Values estimated by a neural network for known or invented materials (not calculations):

Calculations on Pm-3m CsBr (110) covered by Im-3m Ta (110), coincidence cell 2 with ML-r²SCAN+rVV10 with HSE06 band edges (remark: this method failed a lab check) yield an n-type barrier height of 1.4 eV. With ML-r²SCAN+U, we obtain for MgFe(CO3)2 (space group P-1) an effective hole mass of 27 mₑ. With ML-r²SCAN+rVV10, we obtain for the Hg3AsSe4I homobilayer (remark: this method failed a lab check) a separation energy per unit area of 0.31 J/m2. With ML-HSE06 with spin–orbit coupling, we obtain for the In0.25Al0.1875Ga0.5625As–In0.125Al0.8125Ga0.0625P heterointerface, strained to GaP (001) (remark: this method failed a lab check) a ΔE_c (In0.125Al0.8125Ga0.0625P relative to In0.25Al0.1875Ga0.5625As) of -0.2 eV.